## Fm-3m LiBr(100) on I4/m Ga2Te5(101)
ML-r²SCAN+rVV10 with HSE06 band edges results
valence offset (film less substrate): -1.81 eV

## cubic GaP(110) grown on cubic SiGe(110)
ML-r²SCAN+rVV10 with HSE06 band edges results
valence offset (film less substrate): -0.79 eV

## Fm-3m Cs2ZrCl6(110) on Pnma MoO3(100)
ML-r²SCAN+rVV10 with HSE06 band edges results
valence offset (film less substrate): 1.62 eV

## cubic MnSe(100) grown on B1 KF(100)
ML-r²SCAN+rVV10 with HSE06 band edges results
valence offset (film less substrate): 5.69 eV

## zinc-blende BN(110) grown on hexagonal MgTe(11-20), fit 3
ML-r²SCAN+rVV10 with HSE06 band edges results
valence offset (film less substrate): -2.03 eV

## P-4m2 InGaSb2(100) [zincblende (110)] on P21/c Ba3As14(010), fit 2
ML-r²SCAN+rVV10 with HSE06 band edges results
valence offset (film less substrate): 1.05 eV

## ε-ZnO2H2(101) grown on cubic BaSnO3(100), fit 2
ML-r²SCAN+rVV10 with HSE06 band edges results
valence offset (film less substrate): -0.75 eV

## cubic SrCl2(111) grown on rhombohedral AgScO2(0001)
ML-r²SCAN+rVV10 with HSE06 band edges results
valence offset (film less substrate): -3.30 eV

## cubic SiC2N4(100) grown on orthorhombic CsPbBr3(010), fit 2
ML-r²SCAN+rVV10 with HSE06 band edges results
valence offset (film less substrate): -1.87 eV

## ferroelectric orthorhombic HfO2(110) grown on orthorhombic MgTi2O5(001), fit 3
ML-r²SCAN+rVV10 with HSE06 band edges results
valence offset (film less substrate): 0.20 eV

## TiO2(100) [P42/mnm] grown on orthorhombic BeSiN2(010)
ML-r²SCAN+rVV10 with HSE06 band edges results
valence offset (film less substrate): -0.44 eV

## tetragonal Ca4Sb2O(001) grown on P2S3(010) [P21/c]
ML-r²SCAN+rVV10 with HSE06 band edges results
valence offset (film less substrate): 2.42 eV

## cubic BaSe(100) grown on hexagonal CuAlO2(10-10)
ML-r²SCAN+rVV10 with HSE06 band edges results
valence offset (film less substrate): 0.95 eV

## monoclinic BaTi2O5(10-1) grown on rock-salt NiO(100)
ML-r²SCAN+rVV10 with HSE06 band edges results
valence offset (film less substrate): -0.85 eV

## Pa-3 MgTe2(100) on I-42d MgGeP2(001)
ML-r²SCAN+rVV10 with HSE06 band edges results
valence offset (film less substrate): 0.27 eV

## cubic Xe(100) grown on tetragonal ZnGeAs2(101)
ML-r²SCAN+rVV10 with HSE06 band edges results
valence offset (film less substrate): -3.29 eV

## orthorhombic Bi2TeO6(010) grown on B3 BeTe(100)
ML-r²SCAN+rVV10 with HSE06 band edges results
valence offset (film less substrate): -2.20 eV

## cubic KCl(110) grown on tetragonal PrOBr(001)
ML-r²SCAN+rVV10 with HSE06 band edges results
remark: 4f levels left out
valence offset (film less substrate): 0.08 eV

## α-CaF2(110) grown on orthorhombic Na2PtO2(011)
ML-r²SCAN+rVV10 with HSE06 band edges results
valence offset (film less substrate): -4.99 eV

## cubic BaSe(100) grown on tetragonal SnO2(100)
ML-r²SCAN+rVV10 with HSE06 band edges results
valence offset (film less substrate): 2.52 eV

## monoclinic Y2SiO5(11-1) grown on tetragonal CuBSe2(110)
ML-r²SCAN+rVV10 with HSE06 band edges results
valence offset (film less substrate): -2.99 eV

## orthorhombic PbBr2(100) grown on orthorhombic Bi2O2S(110)
ML-r²SCAN+rVV10 with HSE06 band edges results
valence offset (film less substrate): -1.32 eV

## trigonal SnS2(0001) grown on tetragonal K2PdCl4(001)
ML-r²SCAN+rVV10 with HSE06 band edges results
valence offset (film less substrate): -1.29 eV

## trigonal CaO2H2(0001) grown on cubic Ge(111), fit 3
ML-r²SCAN+rVV10 with HSE06 band edges results
valence offset (film less substrate): -1.43 eV